Estimates, from a fitted model

Columns: ML-estimated characteristic Debye temperature [K]; ML-estimated volume per atom [Å³]; ML-estimated formation enthalpy [eV atom⁻¹]
CeNa2Cl6 | 183 27.8 -2.17
SrSi$_2$Rh$_2$ | 353 17.61 -0.93
CF$_3$ | 206 13.19 -1.71
Gd$_3$(B$_3$Ru$_4$)$_2$ | 366 13.29 -0.48
GeTe0.19Se0.81 | 217 24.3 -0.26
MgAlNi2 | 423 12.85 -0.42
SrCo$_{13}$ | 393 12.81 0.02
LiMnSb | 255 22.1 -0.43